# ML estimates for materials that may not exist (not first-principles results)

## orthorhombic HgCaTeSe [I2_12_12_1], temperature: 300
ML-r2SCAN+rVV10 results
Tr(κL)/3 of the isotopically pure material at 300 K (BTE, r2SCAN functional): 0.45 W/m-K

## monoclinic CaCeAgS3 [P2_1/m]
ML-r2SCAN+rVV10 results
CBM effective mass: 0.79 m₀

## rhombohedral NiI2 [R-3m], nickel vacancy diffusion, ion charge: 2, path: the easiest
ML-r2SCAN+U+rVV10 on a learned potential's paths results
migration barrier Em: 1.10 eV

## tetragonal CaCu4As3(001) slab [P4/mmm]
ML-r2SCAN results
surface energy per unit area: 0.67 J/m²

## rhombohedral CdZnAsBr [R3m]
ML-HSE06 results
estimated Eg: 1.56 eV

## glassy Ge0.49Sn0.41In0.1O1.95
ML-r2SCAN+rVV10 results
remark: a learned potential made the glass
Young's modulus of elasticity: 89 GPa

## fcc Rh, isolated Ta solute atom
ML-r2SCAN results
ΔH_sol (elemental solute reference): -2.29 eV

## cubic NbAuSn [F-43m], gold–tin anti-site defect pair, charge: 0
ML-r2SCAN results
energy cost of swapping two nearby atoms: 1.87 eV

## GePdO4 [Cmmm]
ML-r2SCAN results
remark: without LO-TO splitting
highest Γ-point phonon frequency: 771 cm⁻¹

## SrCl2(111) (Fm-3m)/MgTe2O5(001) (Pbcn) heterojunction
ML-r2SCAN+rVV10 with HSE06 band edges results
valence band lineup (film measured from the substrate): -2.36 eV

## monoclinic Ba2YAg5S6 [C2/m]
ML-r2SCAN results
remark: without LO-TO splitting
highest Γ-point phonon frequency: 329 cm⁻¹

## PoPtO4 [R3m]
ML-r2SCAN results
estimated Eg: 1.25 eV